Crystal, Symmetry, Method, Result
RbOH·H2O, "P21/c, No. 14", ML-r2SCAN meta-GGA, electronic permittivity 2.28
Li3SiAgO4, "P-1, No. 2", ML-HSE06 hybrid DFT, electronic permittivity 3.04
FrAg3S2, "P-3m1, No. 164", ML-HSE06 hybrid DFT, electronic permittivity 4.48
MgSiN2, I-42d, ML-HSE06 hybrid DFT, electronic permittivity 4.06
Na2FeS2, Ibam, ML-r²SCAN and HSE06, electronic permittivity 4.45
MgCd7SnP18, "Fddd, No. 70", ML-r²SCANh, electronic permittivity 10.0
potassium μ-oxo-bis(pentachlororuthenate(IV)), "I4/mmm, No. 139", ML-r²SCAN and r²SCAN+rVV10, electronic permittivity 4.55
Ba2Zn2P2O, "C2/m, No. 12", ML-r2SCAN meta-GGA, electronic permittivity 7.77
SrB2S4, "Cccm, No. 66", ML-r²SCAN and r²SCAN+rVV10, electronic permittivity 4.77
BaTb2Ta2O9, I4/mmm, ML-r2SCAN meta-GGA, electronic permittivity by r2SCAN 4.51
Na7Si3As6P, "Cmcm, No. 63", ML-r2SCAN meta-GGA, electronic permittivity by r2SCAN 7.01
TmScS2Br2, "I4122, No. 98", ML-r²SCAN and r²SCAN+rVV10, electronic permittivity 4.84